Machine-learning estimates, not calculations

1. rutile GeO2 [P42/mnm], As on O's site next to interstitial Na: ML-estimated HSE06 binding energy (isolated defects minus complex) for (As_O-Na_i)^+6 from As_O^+5 + Na_i^+1 -1.16 eV
2. c-boron arsenide, Be–Ca complex (Be_B–Ca_B): estimated HSE06 (remark: shallow levels aren't counted) (-1/0) defect level above the top of the valence band 0.67 eV
3. hafnia (HfO2) [P2_1/c, #14], migration of the Fe interstitial, monoclinic, triply positive: estimated HSE06 migration barrier 3.31 eV
4. hafnon (hafnium silicate), La–Ta complex (La_Si–Ta_Si): ML-HSE06 (remark: shallow levels aren't counted) (-2/-1) defect level above the top of the valence band 6.13 eV
5. diamond cubic Si [Fd-3m], Pd on Si's site next to interstitial Cl: estimated HSE06 binding energy (isolated defects minus complex) for neutral defects 1.47 eV
6. 4H-SiC [P63mc], Mg on C's site next to Ni on C's site: ML-estimated HSE06 binding energy (isolated defects minus complex) for (Mg_C-Ni_C)^-1 from Mg_C^-1 + Ni_C^0 1.49 eV
7. cadmium telluride (CdTe), N–K complex (N_Te–K_i): ML-estimated HSE06 binding energy (isolated defects minus complex) for (N_Te-K_i)^0 from N_Te^-1 + K_i^+1 0.48 eV
8. beta-silicon nitride, Fe–Mg complex (Fe_Si–Mg_Si): ML-HSE06 (remark: shallow levels aren't counted) (-4/-3) defect level above the top of the valence band 4.93 eV
9. cubic yttria, P–Ti complex (P_Y–Ti_Y): estimated HSE06 (remark: shallow levels aren't counted) (0/+1) defect level above the top of the valence band 3.8 eV
10. HZO (HfZrO4) [Pc, #7], Sc–Si complex (Sc_Hf–Si_Zr), ordered alloy: ML-HSE06 binding energy (isolated defects minus complex) for (Sc_Hf-Si_Zr)^-1 from Sc_Hf^-1 + Si_Zr^0 0.2 eV
11. tetragonal STO [I4/mcm, #140], Fe–Na complex (Fe_Ti–Na_Ti): ML-HSE06 binding energy (isolated defects minus complex) for (Fe_Ti-Na_Ti)^0 from Fe_Ti^+1 + Na_Ti^-1 0.29 eV
12. titanium dioxide (TiO2) [I4_1/amd, #141], O-vacancy-assisted migration of O-site F, anatase, singly positive: estimated r2SCAN migration barrier 2.23 eV
13. sinoite (disilicon dinitride oxide), As–H complex (As_N–H_i): estimated HSE06 binding energy (isolated defects minus complex) for neutral defects 0.58 eV
14. h-boron nitride [P6_3/mmc, #194], Al–Ni complex (Al_B–Ni_i): ML-estimated HSE06 binding energy (isolated defects minus complex) for (Al_B-Ni_i)^+2 from Al_B^0 + Ni_i^+2 0.56 eV
15. wurtzite GaN [P63mc], Nb on Ga's site next to Y on Ga's site: ML-estimated HSE06 binding energy (isolated defects minus complex) for EF at the VBM 0.23 eV
16. ceria (cerium dioxide), Mg–Mg complex (Mg_Ce–Mg_Ce): surrogate HSE06 (remark: shallow levels aren't counted) (-2/-1) defect level above the top of the valence band 1.3 eV
17. aluminum oxide (Al2O3) [R-3c, #167], migration of the Fe interstitial, corundum, singly positive: surrogate r2SCAN migration barrier 2.71 eV
18. germanium (Ge), migration of the Nb interstitial, triply positive: ML-predicted HSE06 migration barrier 1.41 eV
19. cubic diamond (carbon), Be–Cl complex (Be_C–Cl_i): ML-predicted HSE06 binding energy (isolated defects minus complex) for EF at the CBM 1.17 eV
20. InGaZnO4 [P2/m], Sc on Ga's site next to interstitial F, an ordered alloy: ML-HSE06 binding energy (isolated defects minus complex) for (Sc_Ga-F_i)^+2 from Sc_Ga^0 + F_i^+2 0.41 eV
21. zinc selenide (ZnSe), migration of the Be interstitial, doubly positive: ML-predicted r2SCAN migration barrier 0.72 eV
22. alpha-quartz SiO2 [P3221], As on Si's site next to interstitial C: estimated HSE06 binding energy (isolated defects minus complex) for EF at the VBM -2.06 eV
23. monoclinic zirconium dioxide, As–N complex (As_O–N_O): estimated HSE06 (remark: shallow levels aren't counted) (0/+1) defect level above the top of the valence band 2.77 eV
24. bixbyite indium(III) oxide [Ia-3, #206], vacancy–Ni complex (V_In–Ni_i): ML-estimated HSE06 (remark: shallow levels aren't counted) (-1/+1) defect level below the bottom of the conduction band 1.41 eV
25. β-Ga2O3 [C2/m], Cl on O's site next to Li on Ga's site: surrogate HSE06 (remark: shallow levels aren't counted) (-1/0) defect level above the top of the valence band 1.33 eV
26. 2H-molybdenum disulphide [P6_3/mmc, #194], Na–Na complex (Na_i–Na_i): ML-HSE06 binding energy (isolated defects minus complex) for neutral defects -0.37 eV
27. gallium arsenide (GaAs), vacancy–Mn complex (V_Ga–Mn_i): ML-HSE06 (remark: shallow levels aren't counted) (-1/0) defect level above the top of the valence band 0.35 eV
28. zinc oxide (ZnO), migration of the Si interstitial, net charge 0: ML-predicted HSE06 migration barrier 0.99 eV
29. zinc blende ZnS [F-43m, #216], Ge–Ni complex (Ge_Zn–Ni_Zn): estimated HSE06 (remark: shallow levels aren't counted) (+1/+2) defect level above the top of the valence band 1.56 eV
30. aluminum nitride (AlN), Ag–P complex (Ag_Al–P_Al): surrogate HSE06 (remark: shallow levels aren't counted) (0/+1) defect level above the top of the valence band 1.38 eV
31. zircon (ZrSiO4), Mn–vacancy complex (Mn_Si–V_Si): surrogate HSE06 (remark: shallow levels aren't counted) (+1/+2) defect level above the top of the valence band 0.77 eV
32. rhombohedral LaAlO3 [R-3c], Sc on La's site next to interstitial F: ML-HSE06 binding energy (isolated defects minus complex) for neutral defects 0.4 eV